Estimates for ideal, clean interfaces

* ThNi₂(0001) grown on SrMg₂N₂(101̄1): ML-r²SCAN+rVV10 (remark: this method failed a lab check: work of separation) interfacial work of separation 1.9 J m-2
* cubic CuI(110) grown on NaBr(100): ML-r²SCAN+rVV10 interfacial work of separation 0.2 J m-2